Estimated by a model fitted to DFT

ML-predicted DFT-r2SCAN gives Re migration by the vacancy mechanism in ZnO (P63mc) (wurtzite, on Zn's site, paired with a vacancy of Zn, charge -2) a migration barrier of 1.48 eV.
estimated DFT-HSE06 predicts that Mn hopping between interstitial positions in zinc-blende ZnTe (F-43m, cubic) (charge state +1) has a migration barrier of 0.5 eV.
surrogate DFT-HSE06 predicts that a complex of a Ge substitutional on Si and a B substitutional on Si (Ge_{Si}–B_{Si}) in 3C-silicon carbide has a binding energy (positive if they attract) (B_Si(0) + Ge_Si(0) → B_Si–Ge_Si(0)) of 0 eV.
ML-DFT-r2SCAN predicts that As hopping between interstitial positions in ordered crystalline IGZO (P2/m, monoclinic) (charge state +1) has a migration barrier of 0.78 eV.
ML-DFT-HSE06 gives a complex of an Y substitutional on Al and a Nb substitutional on Al (Y_{Al}–Nb_{Al}) in wurtzite aluminum nitride a binding energy (positive if they attract) (between neutral defects) of 0.29 eV.
estimated DFT-HSE06 predicts that Ge on B's site next to interstitial Cu in h-BN (P63/mmc) (remark: shallow levels aren't counted) has a transition level above valence band (-1/-2) of 5.27 eV.
estimated DFT-HSE06 gives a complex of an interstitial Cu atom and an interstitial Be atom (Cuᵢ–Beᵢ) in alpha-gallium nitride a binding energy (positive if they attract) (Be_i(+2) + Cu_i(-1) → Be_i–Cu_i(+1)) of 1.92 eV.
ML-DFT-HSE06 gives a complex of a Ta substitutional on Be and a F substitutional on O (Ta_{Be}–F_{O}) in wurtzite beryllium oxide (P6₃mc, hexagonal) a binding energy (positive if they attract) (F_O(+1) + Ta_Be(-1) → F_O–Ta_Be(0)) of 2.48 eV.
surrogate DFT-HSE06 predicts that a complex of an interstitial K atom and a Sn substitutional on Al (Kᵢ–Sn_{Al}) in zinc-blende aluminum arsenide (F-43m, cubic) has a binding energy (positive if they attract) (Fermi level at mid-gap) of -0.31 eV.
ML-estimated DFT-HSE06 gives a complex of an interstitial N atom and a W substitutional on Hf (Nᵢ–W_{Hf}) in zircon-type hafnium silicate a binding energy (positive if they attract) (W_Hf(-1) + N_i(-2) → W_Hf–N_i(-3)) of 0.43 eV.
ML-estimated DFT-HSE06 gives a complex of a Hf substitutional on Si and a B substitutional on Si (Hf_{Si}–B_{Si}) in α-quartz silica a binding energy (positive if they attract) (Fermi level at mid-gap) of 0.31 eV.
estimated DFT-HSE06 predicts that a complex of a Se substitutional on S and a Hf substitutional on Mo (Se_{S}–Hf_{Mo}) in 2H-molybdenum disulfide has a binding energy (positive if they attract) (Hf_Mo(0) + Se_S(0) → Hf_Mo–Se_S(0)) of 0.06 eV.
ML-DFT-HSE06 predicts that a complex of a missing In atom and a Cd substitutional on In (v_{In}–Cd_{In}) in CuAu-I ordered In₀.₅Ga₀.₅As (ordered alloy phase) has a binding energy (positive if they attract) (Cd_In(-1) + v_In(0) + h⁺ → Cd_In–v_In(0)) of 0.78 eV.
estimated DFT-HSE06 predicts that C on Hf's site next to Sr on Hf's site in HfZrO4 (Pc) (an ordered alloy) has a binding energy (positive if they attract) (Fermi level at mid-gap) of 1.02 eV.
surrogate DFT-HSE06 predicts that a complex of an interstitial vanadium atom and an Y substitutional on Zr in m-zirconia has a binding energy (positive if they attract) (between neutral defects) of 3.98 eV.
ML-estimated DFT-HSE06 gives interstitial Fe next to interstitial Mn in diamond cubic Si (Fd-3m) a binding energy (positive if they attract) (between neutral defects) of 0.57 eV.
ML-predicted DFT-HSE06 gives a complex of a Ta substitutional on Hf and a Mn substitutional on Hf (Ta_{Hf}–Mn_{Hf}) in baddeleyite-type hafnium oxide a binding energy (positive if they attract) (Mn_Hf(0) + Ta_Hf(+1) → Mn_Hf–Ta_Hf(+1)) of 0.09 eV.
estimated DFT-HSE06 predicts that a complex of an interstitial Fe atom and a Fe substitutional on W (Feᵢ–Fe_{W}) in 2H-tungsten diselenide has a binding energy (positive if they attract) (Fe_W(0) + Fe_i(0) → Fe_W–Fe_i(0)) of 1.35 eV.
ML-DFT-HSE06 gives a complex of a substitutional Sb atom and a substitutional B atom (Sb_{Ge}–B_{Ge}) in diamond-cubic germanium a binding energy (positive if they attract) (B_Ge(-1) + Sb_Ge(+1) → B_Ge–Sb_Ge(0)) of 0.34 eV.
ML-predicted DFT-HSE06 predicts that a complex of an interstitial Fe atom and a Sr substitutional on Ga (Feᵢ–Sr_{Ga}) in zinc-blende gallium arsenide (remark: shallow levels aren't counted) has a transition level above valence band (0/-1) of 1.08 eV.
estimated DFT-HSE06 gives a complex of an interstitial vanadium atom and an interstitial F atom in zinc-blende Si₀.₅Ge₀.₅ (F-43m, cubic) (ordered alloy phase) a binding energy (positive if they attract) (F_i(-1) + vanadium_i(+2) → F_i–vanadium_i(+1)) of 1.06 eV.
ML-estimated DFT-HSE06 gives N migration by the vacancy mechanism in In2O3 (Ia-3) (bixbyite, on O's site, paired with a vacancy of O, charge +3) a migration barrier of 1.55 eV.
ML-DFT-HSE06 predicts that a complex of a Se substitutional on O and a Ga substitutional on Y (Se_{O}–Ga_{Y}) in cubic yttrium oxide (Ia-3, cubic) has a binding energy (positive if they attract) (between neutral defects) of 1.27 eV.
surrogate DFT-HSE06 predicts that a complex of an Y substitutional on Al and a Ca substitutional on Al (Y_{Al}–Ca_{Al}) in rhombohedral perovskite lanthanum aluminate (remark: shallow levels aren't counted) has a transition level above valence band (0/-1) of 0.57 eV.
ML-predicted DFT-HSE06 predicts that As migration by the vacancy mechanism in Al2O3 (R-3c) (corundum, on O's site, paired with a vacancy of O, charge -1) has a migration barrier of 4.79 eV.
surrogate DFT-HSE06 predicts that a complex of a Sn substitutional on Si and a Na substitutional on Si (Sn_{Si}–Na_{Si}) in β-silicon nitride (P6₃/m, hexagonal) (remark: shallow levels aren't counted) has a transition level above valence band (+1/0) of 0.45 eV.
estimated DFT-HSE06 gives a complex of a Te substitutional on Sb and a B substitutional on Ga (Te_{Sb}–B_{Ga}) in zinc-blende gallium antimonide (F-43m, cubic) a binding energy (positive if they attract) (between neutral defects) of -0.14 eV.
ML-predicted DFT-HSE06 predicts that a complex of a Nb substitutional on Ge and a Mg substitutional on Ge (Nb_{Ge}–Mg_{Ge}) in α-quartz germanium dioxide has a binding energy (positive if they attract) (between neutral defects) of 3.55 eV.
ML-estimated DFT-HSE06 predicts that a complex of an interstitial N atom and a Be substitutional on Mg (Nᵢ–Be_{Mg}) in cubic magnesium oxide (Fm-3m, cubic) has a binding energy (positive if they attract) (between neutral defects) of 1.08 eV.
estimated DFT-HSE06 gives Se on P's site next to Se on P's site in zinc-blende GaP (F-43m) a binding energy (positive if they attract) (Se_P(+1) + Se_P(+1) → Se_P–Se_P(+2)) of -0.36 eV.
ML-predicted DFT-HSE06 predicts that a complex of a substitutional Si atom and a substitutional Bi atom (Si_{C}–Bi_{C}) in cubic diamond (carbon) has a binding energy (positive if they attract) (Bi_C(+1) + Si_C(0) → Bi_C–Si_C(+1)) of -1.71 eV.
ML-predicted DFT-HSE06 predicts that a complex of a Ta substitutional on W and a Ge substitutional on W (Ta_{W}–Ge_{W}) in tungstenite (tungsten disulfide) (P6₃/mmc, hexagonal) has a binding energy (positive if they attract) (Fermi level at the valence band's top) of -0.07 eV.